At the ML-r2SCAN with HSE06 band edges level, Er substituting for Y in yttrium orthoniobate (YNbO$_4$) [C2/c, monoclinic] (in the growth regime where the defect forms most readily) (remark: further charges may be stable) shows a midgap formation energy of 0.07 eV.
According to an ML model of the study of adsorption in HSE06 (starting from r2SCAN's structures), the (201) surface of CuAg5 [Cmmm] has an energy of adsorption of CO from the Heyd–Scuseria–Ernzerhof (HSE06) functional of -0.46 eV.
At the ML-r2SCAN level, Zr$_2$ScSi$_3$SnMo [P2, monoclinic] shows a free-carrier plasma frequency of 2.55 eV.
At the ML model of a dielectric-dependent hybrid with spin–orbit coupling level, the NaSbO$_3$/BaSnO$_3$ heterojunction, (001) orientation, at the in-plane lattice constant of KNbO$_3$ (remark: this method failed a lab check) shows an electron barrier from NaSbO$_3$ into BaSnO$_3$ of 0.90 eV.
According to ML-r2SCAN+rVV10 with HSE06 band edges, monolayer BiOBr on Au(110) (remark: this method failed a lab check) has an electron barrier height of -0.28 eV.
According to ML-r2SCAN, a (01$\bar{1}$1)-oriented surface of Hf$_{13}$Mg$_2$AgIr$_2$Pt$_3$Rh$_{15}$ [P$\bar{3}$m1, trigonal] has an E$_{vac}$ − E$_F$ of 3.99 eV.
At the ML-r2SCAN+rVV10 level, Ca$_2$MnSb$_2$ [Cmc2$_1$, orthorhombic] shows a compression modulus of 41.1 GPa.
At the ML-G0W0 with spin-orbit coupling level, Zn3Lu2O6 [Cmce] shows an estimated electronic band gap of 3.96 eV.
At the ML-r2SCAN level, ZnB4Pd5Ru5Pb5 [#59] shows an estimated electronic band gap of 0.00 eV.
According to ML-r2SCAN, from the Fermi surface, Sb$_4$HfO$_4$ [I4/m, tetragonal] has an average Drude plasma frequency of 4.07 eV.
At the ML-RPBE level, a (001)-oriented surface of YHfRh [P4/nmm, tetragonal] shows an OOH adsorption energy (RPBE) of 1.76 eV.
According to ML-r2SCAN with HSE06 band edges, an O vacancy in Sr$_2$GaNbO$_6$ [I4/m, tetragonal] (in the growth regime where the defect forms most readily) (remark: further charges may be stable) has a midgap formation energy of 0.13 eV.
At the ML-HSE06 level, zinc orthogermanate (Zn$_2$GeO$_4$) [Fddd, orthorhombic] shows an electronic dielectric constant of 3.35.
At the ML-r2SCAN+rVV10 level, P42/nmc ZrO2(001) on Fm-3m Cu(111), fit 2 (remark: this method failed a lab check) shows a work of separation of 1.19 J m-2.
According to ML-HSE06, a (100)-oriented surface of NaBiTiO$_4$ [P4/nmm, tetragonal] (from the bulk band edges) has an IP of 5.86 eV.
At the ML-r2SCAN level, B$_{14}$MoO$_{24}$ [I4/m, tetragonal] shows a formation energy of -2.43 eV/atom.